the Ag (100)/ML PdS2 junction was studied in ML-r2SCAN+rVV10, where its ideal work of separation (unrelaxed) equals 0.80 J m-2.
the Pd (111)/ML PtTe2 junction was studied in ML-r2SCAN+rVV10, where its ideal work of separation (unrelaxed) equals 1.93 J m-2.